Compound; Symmetry; Theory; Young's modulus [GPa]
Al2Ta2N; R-3m; ML-DFT (r2SCAN); 245
Ba2AgAlO4; P4/mmm; ML-DFT (r2SCAN); 96
Bi2Ca5Te2S6; P-3m1; ML-r²SCAN+rVV10; 68
BiY2La2Sb; I4mm; ML-r²SCAN+rVV10; 79